According to an ML model of a dielectric-dependent hybrid + SOC, the KTa₀.₇₅Nb₀.₂₅O₃/Ba₀.₅Pb₀.₅TiO₃ interface, (001) orientation, at the in-plane lattice constant of SrSn₀.₇₅Ti₀.₂₅O₃ (remark: this method failed a lab check) has a hole barrier from the first layer into the second of -0.81 eV.
At the ML-r2SCAN+U+rVV10 level, maricite-type AgMnVO₄(210) shows an ionization potential of 6.15 eV.
According to ML-r²SCAN, La5S2Pt2 [Cmce] has a plasma frequency of 1.98 eV.
According to ML-r²SCAN, amorphous Zr82Mg18 oxynitride with 24% N (remark: a learned potential made the glass) has a static dielectric constant of 24.9.
According to ML-r²SCAN, the crystalline Y₃Cr/amorphous HfO₂ interface, interfacial oxygen 2 nm⁻² (remark: a learned potential made the glass; this method failed a lab check) has an effective work function of 3.36 eV.
According to ML-r²SCAN, As1 Cr1 Zr1(213̄0) [P6̄2m] has a surface energy of 1.68 J/m2.
At the ML-HSE level, Ba1 F5 Y1(100) [P2₁/m] (from the bulk band edges) shows an ionization potential of 9.06 eV.
According to ML-r2SCAN+rVV10, Sr₂Sn (001) on a La₂Hf₂O₇ (110) substrate (remark: this method failed a lab check) has a work of separation of 0.84 J/m².
According to ML-r2SCAN+rVV10, Os (0001) on LaPO₄ (010) (remark: this method failed a lab check) has a work of separation of 0.77 J/m².
At the ML-r2SCAN with HSE06 band edges level, Si vacancy in KLaSi(CN2)4 [P21212] (in the growth that favours it most) (remark: further charges may be stable) shows a formation energy with Fermi level in mid gap of 5.42 eV.
According to ML-r²SCAN, C1 V1 Zr3 [Cmcm] has a resistivity at 300 K of 106 μΩ cm.
At the ML-r2SCAN+rVV10 level, As1 Li1 S1 Sr2(0001) [P6₃/mmc] shows an ionization potential of 3.32 eV.
According to ML-r2SCAN+rVV10, bilayer NbRhTe2 (remark: this method failed a lab check) has a work of separation of 0.395 J/m².
According to ML-r²SCAN, Al4 B1 Ga1(151) [Cmmm] has an adsorption energy of S by r2SCAN of -1.96 eV.
According to ML-r²SCAN, Ag1 Al2 F8 Li1 [P2₁/m] has a predicted band gap of 3.67 eV.
According to ML-r²SCAN, Ga4 Pt13 Sb1 Sr2 [Imm2] has a formation energy of -0.68 eV/atom.